# Estimates from a network trained on simulations for real and hypothetical materials (not first-principles results)

- amorphous Zr77W17Si6: ML-r2SCAN (remark: a learned potential made the glass) density 8.04 g/cm³
- CoNi9Ge2 [P4/mmm]: ML-r2SCAN bulk modulus 214 GPa
- amorphous 51.4SnO2-36.9CaO-7.8Ga2O3-3.9Bi2O3 (mol%): ML-r2SCAN+rVV10 (remark: a learned potential made the glass) formation energy -2.20 eV/atom
- CdIn2SnP4 [I-42m], vacancy-mediated Sn self-diffusion, ion charge: 3, path: the easiest: ML-r2SCAN+rVV10 on a learned potential's paths migration barrier 1.82 eV
- LaPd5/AlGaAs2 (001): ML-r2SCAN with HSE06 band edges (remark: this method failed a lab check) electron barrier 0.99 eV
- Th3Si(111) surface [P42/n]: ML-r2SCAN work function 3.25 eV
- SrGe2O5 [P-1], La_Sr defect: ML-r2SCAN with HSE06 band edges (remark: further charges may be stable) transition level above valence band (+1/0) 4.28 eV
- NaCsTe [Pnma]: ML-r2SCAN+rVV10 hole mass 1.62 m_e
- P-3m1 Mg3Sb2(0001) on R-3m GeSb2Te4(0001): ML-r2SCAN+rVV10 with HSE06 band edges valence offset (film less substrate) 0.58 eV
- GaPbAsO6 [P-31c], temperature: 300: ML-r2SCAN mean lattice thermal conductivity with one isotope of each element at 300 K by the Boltzmann equation in r2SCAN 10.7 W/(m K)
- Sr6Ti5ZnGe3Rh31 [P-6m2]: ML-r2SCAN plasma frequency 2.95 eV
- Zn4Pd3 [P-1], (11-1) surface: ML-r2SCAN surface energy 1.24 J/m²
- Ba2Rh6BP [R-3m]: ML-r2SCAN plasma frequency 2.63 eV
- Sc5PdAu4(101) surface [P4/mmm]: ML-r2SCAN work function 3.37 eV
- amorphous Ge10Si17Ga73: an ML model of a learned potential density 4.58 g/cm³
- cubic GaAs (110) with a hexagonal Co (0001) overlayer: ML-r2SCAN+rVV10 with HSE06 band edges (remark: this method failed a lab check) electron barrier 0.46 eV
- Zr (0001)–ML WSSe (Se side down) interface: ML-r2SCAN+rVV10 unrelaxed work of separation 1.70 J/m²
- BaAlAg4 [Immm]: ML-r2SCAN estimated band gap 0.00 eV
- Ag2FeGaTe4(120) surface [Pbam]: ML-r2SCAN ionization potential 5.18 eV
- monoclinic ScTaO4 (110)/orthorhombic InSbS3 (001) stack: ML-r2SCAN+rVV10 (remark: this method failed a lab check) work of separation 0.41 J/m²
- lutetium orthosilicate (Lu2SiO5) [C2/c], (10-1) slab, from the bulk band edges: ML-HSE06 ionization potential 8.32 eV
- Zn (0001)/Ta2O5 (100) (B-type pentoxide structure) stack: ML-r2SCAN+rVV10 with HSE06 band edges electron barrier 0.41 eV
- Lu2Zn4Ru2O9 [Fd-3m]: ML-HSE06 estimated band gap 2.12 eV
- Y4Hf4Te3SN4O4 [P-3m1], at 300 K: ML-r2SCAN isotopically pure lattice thermal conductivity 9.3 W/(m K)